ML estimates for known or invented materials

With ML-r²SCAN+U, we obtain for the (0001) surface of EuNiIrO6 (P312) a specific surface energy of 0.94 J/m^2.
Calculations on the (110) Li2AuP surface (F-43m) with ML-r2SCAN yield a specific surface energy of 0.51 J/m^2.
Calculations on the (51-1) Zn9N2O4 surface (C2/m) with ML-r2SCAN yield a specific surface energy of 0.77 J/m^2.
With ML-r2SCAN, we obtain for the (201) Sr3HfSn3As2O2 surface (P2/m) a specific surface energy of 0.59 J/m^2.